Calculated results with some random noise added

| Compound | Symmetry | Case | Method | Pair binding energy for a Fermi level at mid-gap [eV] |
|---|---|---|---|---|
| monoclinic HfO2 | P21/c | Sr_Hf substitutional defect as a nearest neighbour of Y on the Hf sublattice | approximate HSE06 | -0.66 |